# Predictions of a model fitted to DFT for materials that may not exist

With ML-DD-RSH-CAM with spin-orbit coupling, we obtain for Na₂GeS₃ (Cmc2₁) an estimated band gap Eg of 4.58 eV.

With ML-hybrid DFT (HSE06), we obtain for Mg₂In₂Se₄S (P1̄) an estimated band gap Eg of 1.81 eV.

Calculations on Li₃Hf₆PN₈ (I4̄2m) with ML-hybrid DFT (HSE06) yield an estimated band gap Eg of 1.12 eV.

Calculations on CaHg2As2P4 (P-1) with ML-hybrid DFT (HSE06) yield an estimated band gap Eg of 0.83 eV.

With ML-hybrid DFT (HSE06), we obtain for MoAlO3 (P63/mmc) an estimated band gap Eg of 3.18 eV.

With ML-hybrid DFT (HSE06), we obtain for Na₂HfO₃ (sodium hafnium oxide) (Cmcm) an estimated band gap Eg of 5.23 eV.

Calculations on NaAlO₂ (sodium aluminum oxide) (P3₁21) with ML-hybrid DFT (HSE06) yield an estimated band gap Eg of 5.73 eV.

Calculations on C20H18F4As2NiO6 (P-1) with ML-hybrid DFT (HSE06) yield an estimated band gap Eg of 4.08 eV.

Calculations on Cd2MnAlSe5 (Cmc21) with ML-hybrid DFT (HSE06) yield an estimated band gap Eg of 0.00 eV.

Calculations on Ba₂TiCdPbO₇ (Cm) with ML-hybrid DFT (HSE06) yield an estimated band gap Eg of 2.39 eV.

With ML-hybrid DFT (HSE06), we obtain for Pr(BrO3)3·2H2O (P212121) (remark: 4f levels left out) an estimated band gap Eg of 5.92 eV.

With ML-hybrid DFT (HSE06), we obtain for the Sc-Fe-Al compound Sc₂Fe₉Al₈ (R3̄m) an estimated band gap Eg of 0.00 eV.

Calculations on Cd₈Te₂P₂S₉ (Pmn2₁) with ML-hybrid DFT (HSE06) yield an estimated band gap Eg of 2.07 eV.

With ML-hybrid DFT (HSE06), we obtain for Bi15Sc16NbO48 (P1) an estimated band gap Eg of 1.46 eV.

With ML-hybrid DFT (HSE06), we obtain for GaBaF5 (Pbcm) an estimated band gap Eg of 8.39 eV.

Calculations on SrFUSe3 (Cmcm) with ML-hybrid DFT (HSE06) yield an estimated band gap Eg of 1.70 eV.

Calculations on Ra₂PuS₆ (radium plutonium sulfide) (P4₂/nmc) with ML-hybrid DFT (HSE06) yield an estimated band gap Eg of 1.36 eV.

With ML-hybrid DFT (HSE06), we obtain for SrLaAgTeSe₂ (Cmcm) an estimated band gap Eg of 1.94 eV.

With ML-hybrid DFT (HSE06), we obtain for NaClO₄ (Pnma) an estimated band gap Eg of 8.09 eV.

Calculations on Zn₄HgGeTe₄Se₃ (I4̄2m) with ML-hybrid DFT (HSE06) yield an estimated band gap Eg of 1.18 eV.

Calculations on AgB4O6F (R3) with ML-hybrid DFT (HSE06) yield an estimated band gap Eg of 5.52 eV.

With ML-hybrid DFT (HSE06), we obtain for SrUCuP₃ (strontium uranium copper phosphide) (Cmcm) an estimated band gap Eg of 0.71 eV.

With ML-DD-r2SCANH with spin-orbit coupling, we obtain for Tl₆Si₂O₇ (P1) an estimated band gap Eg of 2.73 eV.

Calculations on AlSnAsO₄ (P2₁) with ML-hybrid DFT (HSE06) yield an estimated band gap Eg of 3.13 eV.